Machine-learning estimates, not calculations

Formula & Functional & Remark & Work of separation W$_{sep}$ [J m⁻²] \\
\hline
tetragonal Hf$_{3}$Ge(100)/tetragonal SrTiN$_{2}$(001) interface & estimated r2SCAN+rVV10 & this method failed a lab check: work of separation & 2.1 \\
I4/mmm SrGa4(101) on I-42m Cu2CdSnS4(001) & estimated r2SCAN+rVV10 & this method failed a lab check: work of separation & 1.3 \\
tetragonal Ta$_{2}$Se(001)/trigonal Ta$_{2}$C(01$\bar{1}$1) interface & estimated r2SCAN+rVV10 & - & 1.2 \\
hexagonal NbB$_{2}$(0001)/orthorhombic Fe$_{3}$C(010) interface & estimated r2SCAN+rVV10 & - & 5.3 \\
P63mc CdSe(10-10) on R-3m RbTbSe2(10-14) & estimated r2SCAN+rVV10 & - & 0.5 \\
cubic ZrMo$_{2}$(100)/tetragonal Cu$_{2}$ZnSnS$_{4}$(100) interface & estimated r2SCAN+rVV10 & this method failed a lab check: work of separation & 3.8 \\
cubic ErMg(111)/cubic Li(110) interface & estimated r2SCAN+rVV10 & - & 1.5 \\
cubic Ta(110)/hexagonal NbB$_{2}$(0001) interface & estimated r2SCAN+rVV10 & - & 6.5 \\